Surrogate-model predictions

Formula, Functional, Remark, Work of separation [J/m2]
KF (100) covered by HfC (100), estimated r2SCAN+rVV10, this method failed a lab check: work of separation, 0.4
Cmcm TiSi2(010) on Fm-3m Ir2P(110), estimated r2SCAN+rVV10, -, 3.9
SmRh (100) covered by Ti3AlN (110), estimated r2SCAN+rVV10, -, 4.7
K (110) deposited on ZrO2 (210) (polar orthorhombic hafnia type), estimated r2SCAN+rVV10, this method failed a lab check: a work of adhesion's change between two substrates, 0.8
ZrB12 (100) covered by LaMg3 (100), estimated r2SCAN+rVV10, -, 3.2
La4Ti3O12 (01-12) covered by NaRhO2 (0001), estimated r2SCAN+rVV10, -, 1.1
HgCdTe2 (112) [zincblende (110)] covered by Ca4P2O (001), estimated r2SCAN+rVV10, -, 0.5
SnO (001) covered by Hf5Al3N (10-10), estimated r2SCAN+rVV10, this method failed a lab check: work of separation, 1.1
P63/mmc Ti(10-11) on Im-3m Cs(110), estimated r2SCAN+rVV10, -, 0.8
cubic CdS (110) covered by PbSe (100), estimated r2SCAN+rVV10, -, 0.4
Cu2SiS3 (010) covered by VRh3 (110), estimated r2SCAN+rVV10, this method failed a lab check: work of separation, 3.1
F-43m CdSe(100) on F-43m YNiSb(100), estimated r2SCAN+rVV10, -, 1.6
cubic CdS (110) covered by NbSe2 (0001), estimated r2SCAN+rVV10, this method failed a lab check: work of separation, 0.3
Te (10-10) covered by MgH2 (100), estimated r2SCAN+rVV10, -, 0.3
Fm-3m Cu(100) on Fm-3m HfB12(111), estimated r2SCAN+rVV10, -, 4.1
Bi2OS2 (001) covered by AlInAs2 (001) [zincblende (100)], estimated r2SCAN+rVV10, -, 0.6